Provenance: each value below was estimated by a machine-learned model emulating the named method, and none was calculated or measured. Some random noise has been added.

Our surrogate r2SCAN+rVV10 estimate of the relaxed work of separation (cost per unit area of detaching the film, with the impurity on the more favourable face) for the Ag(001)/Ti-ended Ti5Si3(0001) (Mn5Si3 structure) interface after the addition of O at a coverage of 0.50 ML (remark: this method has passed no lab check, and failed one on pairs that react) is 0.9 J/m².
[surrogate r2SCAN] The segregation energy (dopant energy at the best interface site minus that inside the semiconductor) for the alpha-FeSi2 (tetragonal)/Si(001) heterointerface hosting interstitial F (remark: an idealized interface) is about -2.6 eV.
The segregation energy (final minus initial energy as the dopant leaves the semiconductor interior for the best interface site) that surrogate r2SCAN assigns to an extra C atom between lattice sites at the Ge(111) face beneath a layer of NiGe (remark: an idealized interface) is about -1.66 eV.
At the surrogate HSE06 level, the interstitial-to-cluster binding energy for one O atom in an interstitial position attached to the Zn3V complex in germanium (remark: all defects neutral) is 2.2 eV.
